# ML estimates for materials that may not exist (not calculations)

Crystal, Space group, Method, Transverse sound velocity [km/s]
MnSiTe₃, No. 148, ML-r2SCAN+rVV10, 1.61
La-Au-Al compound LaAuAl, No. 162, ML-r2SCAN, 1.78